# Predictions of a model fitted to DFT (not calculations)

Task: estimate the ML-r²SCAN result for monoclinic KBaBiWO<sub>6</sub> (Cm).
Answer: static dielectric constant κ 39